Properties predicted by machine learning for materials that may not exist (not first-principles results).

ML-r2SCAN+rVV10 run on amorphous Ga14Ge20S59Se7 (remark: a learned potential made the glass) finished: density = 3.08 g/cm³
ML-r2SCAN+rVV10 run on amorphous 69.3In2O3-24.6MgO-6.1Al2O3 (mol%) (remark: a learned potential made the glass) finished: density = 6.28 g/cm³
ML-r2SCAN+rVV10 run on amorphous Hf0.73Lu0.27O1.599N0.178 (remark: a learned potential made the glass) finished: density = 9.57 g/cm³
ML-r²SCAN run on amorphous Co73P27 (remark: a learned potential made the glass) finished: density = 7.86 g/cm³
ML-r²SCAN run on amorphous Zr54Fe34P12 (remark: a learned potential made the glass) finished: density = 6.70 g/cm³
ML-r2SCAN+rVV10 run on amorphous Sb43In11Te46 (remark: a learned potential made the glass) finished: density = 5.98 g/cm³
ML-r2SCAN+rVV10 run on amorphous Se60P12S28 (remark: a learned potential made the glass) finished: density = 3.38 g/cm³
ML-r2SCAN+rVV10 run on amorphous Sb22Ge25Se53 (remark: a learned potential made the glass) finished: density = 4.96 g/cm³
ML-r2SCAN+rVV10 run on amorphous Hf54Lu29Si17 oxide (remark: a learned potential made the glass) finished: density = 8.23 g/cm³
ML-r2SCAN+rVV10 run on amorphous Si35Ag11Te49Se5 (remark: a learned potential made the glass) finished: density = 4.90 g/cm³
ML-r2SCAN+rVV10 run on amorphous Ga80Mg20 oxide (remark: a learned potential made the glass) finished: density = 4.84 g/cm³
ML-r2SCAN+rVV10 run on amorphous Si72Al20Zn8 oxide (remark: a learned potential made the glass) finished: density = 2.47 g/cm³
ML-r2SCAN+rVV10 run on amorphous Ge21Te34S45 (remark: a learned potential made the glass) finished: density = 3.92 g/cm³
ML-r2SCAN+rVV10 run on amorphous 76Al2O3-18B2O3-6Y2O3 (mol%) (remark: a learned potential made the glass) finished: density = 3.14 g/cm³
ML-r2SCAN+rVV10 run on amorphous Sn53B38Ni9 oxide (remark: a learned potential made the glass) finished: density = 5.13 g/cm³
ML-r2SCAN+rVV10 run on amorphous Ag21Ti20Te50Se9 (remark: a learned potential made the glass) finished: density = 6.17 g/cm³